Surrogate-model predictions

Q: What does estimated r2SCAN+rVV10 give for the La(111)–MoO$_2$(−101) (tugarinovite type) interface (remark: this method has passed no lab check, and failed one on pairs that react)?
A: The work of separation is 3.22 J/m².

Task: estimate the estimated r2SCAN+rVV10 result for the monoclinic Ti$_8$Se$_3$(001)/hexagonal Zn(0001) interface.
Answer: work of separation 2.08 J/m²